Estimated by a model fitted to DFT

{"formula": "wurtzite GaN", "sg": "P63mc", "case": "Si_{Ga}-Ni_{i} pair", "xc": "surrogate DFT-HSE06", "remark": "shallow levels aren't counted", "(2+/3+) CTL below the CBM [eV]": 3.01}
{"formula": "GaAs", "sg": "F-43m", "case": "vanadium migration by the interstitial mechanism, zinc-blende, charge 0", "xc": "ML-estimated DFT-r2SCAN", "migration barrier [eV]": 1.11}
{"formula": "diamond cubic Si", "case": "defect pair of Li in an interstitial position and vanadium in an interstitial position", "xc": "ML-estimated DFT-HSE06", "E_bind ((Li_{i}-vanadium_{i})⁰ from Li_{i}⁺ + vanadium_{i}⁰ + e⁻, isolated defects minus complex) [eV]": 0.65}
{"formula": "m-ZrO2", "case": "Nb_{Zr}-Fe_{i} pair", "xc": "ML-predicted DFT-HSE06", "remark": "shallow levels aren't counted", "(2-/-) CTL above the VBM [eV]": 5.19}
{"formula": "ZnGaInO4", "sg": "P2/m", "case": "Al_{In}-Y_{In} pair, an ordered alloy", "xc": "ML-estimated DFT-HSE06", "E_bind ((Al_{In}-Y_{In})⁰ from Al_{In}⁰ + Y_{In}⁰, isolated defects minus complex) [eV]": 0.09}
{"formula": "HfO2", "sg": "Pca21", "case": "F_{O}-Nb_{Hf} pair", "xc": "ML-DFT-HSE06", "E_bind ((F_{O}-Nb_{Hf})⁴⁻ from F_{O}⁻ + Nb_{Hf}³⁻, isolated defects minus complex) [eV]": 0.68}
{"formula": "rhombohedral perovskite AlLaO3", "case": "C_{La}-Be_{i} pair", "xc": "ML-predicted DFT-HSE06", "remark": "shallow levels aren't counted", "(3-/-) CTL above the VBM [eV]": 4.34}
{"formula": "GaSb", "sg": "F-43m", "case": "diffusion of interstitial Ge, zinc-blende, doubly negative", "xc": "surrogate DFT-HSE06", "migration barrier [eV]": 0.96}
{"formula": "β-Ga2O3", "sg": "C2/m", "case": "In_{Ga}-P_{Ga} pair", "xc": "surrogate DFT-HSE06", "remark": "shallow levels aren't counted", "(0/2+) CTL above the VBM [eV]": 3.67}
{"formula": "α-quartz GeO2", "sg": "P3121", "case": "Hf on Ge's site next to Sb on Ge's site", "xc": "estimated DFT-HSE06", "remark": "shallow levels aren't counted", "(0/+) CTL above the VBM [eV]": 4.55}
{"formula": "zinc blende InP", "sg": "F-43m", "case": "Mg_{In}-Ni_{i} pair", "xc": "ML-DFT-HSE06", "E_bind ((Mg_{In}-Ni_{i})⁺ from Mg_{In}⁻ + Ni_{i}²⁺, isolated defects minus complex) [eV]": 0.91}
{"formula": "2H-WSe2", "case": "Sc_{W}-F_{i} pair", "xc": "ML-DFT-HSE06", "E_bind (neutral pair from neutral constituents, isolated defects minus complex) [eV]": 1.01}
{"formula": "h-BN", "case": "Ge_{B}-Mo_{B} pair", "xc": "estimated DFT-HSE06", "E_bind (Fermi energy at the conduction band edge, isolated defects minus complex) [eV]": 0.46}
{"formula": "2H-MoS2", "sg": "P63/mmc", "case": "Al on Mo's site next to O on S's site", "xc": "surrogate DFT-HSE06", "E_bind ((Al_{Mo}-O_{S})²⁻ from Al_{Mo}²⁻ + O_{S}⁰, isolated defects minus complex) [eV]": 0.35}
{"formula": "alpha-quartz SiO2", "sg": "P3221", "case": "Ge on Si's site next to interstitial Si", "xc": "ML-predicted DFT-HSE06", "E_bind ((Ge_{Si}-Si_{i})²⁺ from Ge_{Si}⁰ + Si_{i}²⁺, isolated defects minus complex) [eV]": 0.43}
{"formula": "diamond-cubic Ge", "sg": "Fd-3m", "case": "O_{Ge}-O_{i} pair", "xc": "ML-estimated DFT-HSE06", "remark": "shallow levels aren't counted", "(0/+) CTL above the VBM [eV]": 0.16}
{"formula": "wurtzite ZnO", "case": "Cd_{Zn}-V_{O} pair", "xc": "ML-estimated DFT-HSE06", "remark": "shallow levels aren't counted", "(0/2+) CTL above the VBM [eV]": 1.5}
{"formula": "SiC", "sg": "F-43m", "case": "C-vacancy-assisted migration of C-site Re, 3C, singly negative", "xc": "estimated DFT-r2SCAN", "migration barrier [eV]": 4.27}
{"formula": "wurtzite AlN", "sg": "P63mc", "case": "K_{Al}-Co_{i} pair", "xc": "ML-DFT-HSE06", "E_bind ((K_{Al}-Co_{i})⁰ from K_{Al}⁻ + Co_{i}⁺, isolated defects minus complex) [eV]": 2.54}
{"formula": "theta-Al2O3", "sg": "C2/m", "case": "W on Al's site next to interstitial Be", "xc": "ML-DFT-HSE06", "E_bind (neutral pair from neutral constituents, isolated defects minus complex) [eV]": 1.4}
{"formula": "A-La2O3", "case": "C_{La}-Sb_{La} pair", "xc": "ML-DFT-HSE06", "E_bind ((C_{La}-Sb_{La})⁺ from C_{La}⁺ + Sb_{La}⁰, isolated defects minus complex) [eV]": 1.07}
{"formula": "tungstenite (WS2)", "sg": "P63/mmc", "case": "Ag_{W}-P_{W} pair", "xc": "ML-predicted DFT-HSE06", "remark": "shallow levels aren't counted", "(-/0) CTL above the VBM [eV]": 0.26}
{"formula": "zinc blende GaP", "sg": "F-43m", "case": "Hf_{Ga}-Se_{P} pair", "xc": "surrogate DFT-HSE06", "E_bind ((Hf_{Ga}-Se_{P})²⁺ from Hf_{Ga}⁺ + Se_{P}⁺, isolated defects minus complex) [eV]": -0.43}